These calculated values have been blurred a little, so none is exact.

For Cu as an interstitial at the interface of Al0.5Ga0.5As on GaAs(001) (1.56×10¹⁴ per cm²), we find the approximate r2SCAN meta-GGA interstitial site energy at the interface, referenced to the main interface site to be 0.0 eV.
The approximate HSE06 hybrid DFT result for the solute segregation energy ΔE$_{seg}$ referenced to a bulk-like site in Si of the fluorine interstitial defect at the interface formed by Si$_{0.75}$Ge$_{0.25}$ on the (001) face of silicon (1.69×10¹⁴ per cm²) (remark: the alloy is an ordered stand-in) is -0.05 eV.
Here the φ$_{Bn}$ for TaNi2Ga on Si(001) (remark: this method failed its lab check) is given by approximate r2SCAN with HSE06 band edges as about 0.30 eV.
Evaluating the conduction band offset of Hg$_{0.6875}$Cd$_{0.3125}$S$_{0.5625}$Se$_{0.4375}$ with respect to Cd$_{0.75}$Mg$_{0.25}$S$_{0.5625}$Te$_{0.4375}$ for the interface of Cd$_{0.75}$Mg$_{0.25}$S$_{0.5625}$Te$_{0.4375}$ with Hg$_{0.6875}$Cd$_{0.3125}$S$_{0.5625}$Se$_{0.4375}$, (001) orientation, at the in-plane lattice constant of CdS$_{0.5625}$Se$_{0.4375}$ with approximate HSE06 + SOC gives about -1.3 eV.
Next is the VH$_{2}$/InAlAs$_{2}$(110) interface (remark: this method failed its lab check), where approximate r2SCAN with HSE06 band edges puts the φ$_{Bp}$ at about 0.94 eV.
The approximate r2SCAN+rVV10 with HSE06 band edges result for the valence band offset of InSe with respect to HfSeS of 1L-HfSeS/1L-InSe (remark: this method failed a lab check: barrier for holes) is about -0.60 eV.
Approximate HSE06 hybrid DFT metastable transition level ε(2+/+) measured from the VBM for carbon substituting for nitrogen paired with cadmium substituting for gallium in wurtzite GaN: 1.6 eV.
Our approximate r2SCAN+rVV10 estimate of the work of interfacial separation for MgF$_{2}$(101) grown on WSe$_{2}$(0001) is about 0.31 J/m².
Going by approximate HSE06 + SOC, the valence band offset of In$_{0.5}$Al$_{0.5}$P with respect to GaAs$_{0.8125}$P$_{0.125}$Sb$_{0.0625}$ for the interface of InAlP (In content 50%) with GaAs$_{0.8125}$P$_{0.125}$Sb$_{0.0625}$, (110) orientation, at the in-plane lattice constant of GaAs should be -1.11 eV.
Applied to Ru-doped W at 700 K, approximate r2SCAN meta-GGA gives the solute segregation energy at the strongest trapping site as about -1.61 eV.
Applied to zinc interstitial migration in YOF (R-3m, rhombohedral, q=+2), approximate r2SCAN meta-GGA gives the E$_{m}$ (3D, upper bound) as about 2.9 eV.
With the approximate HSE06 hybrid DFT functional, the transition level ε(2-/3-) measured from the VBM for a vacancy on the gallium sublattice in beta-Ga$_{2}$O$_{3}$ (remark: the host may rearrange around v_Ga(-2); v_Ga can rearrange into a lower defect) works out to about 2.09 eV.
In the approximate HSE06 hybrid DFT description of nitrogen substituting for oxygen paired with phosphorus substituting for germanium in alpha-quartz GeO$_{2}$ (P3$_{1}$21), the complex binding energy (energy cost of separating the pair) for neutral pair from neutral constituents is about 3.46 eV.
In this work, the energy at the top of the highest solute-atom jump for the magnesium–vacancy pair moving on the aluminum sublattice in AlAs (F-43m, zinc-blende, q=-4) (remark: The guest and the vacancy have formal charges of one sign, so they may repel, and be kept together only by the definition; In r2SCAN a form with the empty site further from the guest, or the host further rearranged, lies up to 0.3 eV below the lowest compact form; The r2SCAN search in 216 sites also met a path whose top is at only about 1.5 eV) at the approximate HSE06 hybrid DFT level is about 1.23 eV.
The solute segregation energy at the strongest trapping site that approximate r2SCAN meta-GGA assigns to Na in W at 850 K is -1.52 eV.
Our approximate r2SCAN (VASP, unrelaxed, k points: 2) estimate of the E$_{seg}$ relative to the bulk for As substituting for Ge in an amorphous Ti$_{0.62}$(Si,Ge)0.38 contact film on Si$_{0.5}$Ge$_{0.5}$ (sample 1, site 7, 8 Ti and 1 Si neighbors) is -1.40 eV.
The value we adopt for the approximate r2SCAN with HSE06 band edges φ$_{Bn}$ of La on InGaP2(001) (remark: this method failed a lab check: a barrier's change between two contacts on one III–V crystal; this method failed a lab check: a barrier's change between two nitrides or other such compounds on Si or Ge) is 0.0 eV.
